Estimates, from a fitted model

ML-estimated energy of formation [eV atom⁻¹]
InCl3 = -1.4
PrSF9 = -2.8
Re2Cl5S4 = -0.61
RbCoO2 (rubidium cobalt oxide) = -1.5
Fe4S (iron sulfide) (P-42_1c) = -0.14
Sr5B8O17 = -3.0
CdSe0.1S0.9 = -0.77
Zr3FeP6 = -1.1